A fitted model's guesses for materials that may not exist (not simulated directly)

La3NiC4 (space group C2/m), (1 0 1) slab by ML-r²SCAN => work function Φ 2.6 eV
BAsS2O8 (space group R-3) by ML-r²SCAN => m_h 3 m₀
SrAgSbO4 (space group P-1), Sn_Sb center by ML-DD-RSH-CAM (remark: further charges may be stable) => acceptor ionization energy (0/−) 1.7 eV
Sr2CuSO6 (space group P21), 300 K by ML-r²SCAN => isotopically pure lattice thermal conductivity 1.7 W/m·K
melt-quenched amorphous Sc0.51Si0.43Sr0.06OxNy (N/(N+O) = 0.15) by ML-r²SCAN (remark: a learned potential made the glass) => formation energy per atom (ΔE_f) -3.0 eV per atom
melt-quenched amorphous Sb5Se79Te16 by an ML model of a learned potential => mass per unit volume 4.6 g cm⁻³
amorphous Ta65B35 oxide by ML-r2SCAN+rVV10 (remark: a learned potential made the glass) => formation energy per atom (E_form) -2.9 eV per atom
Ba2MgO4 (space group Pnma), (0 0 1) slab, from the bulk band edges by ML-r2SCAN+U => ionization energy 3.6 eV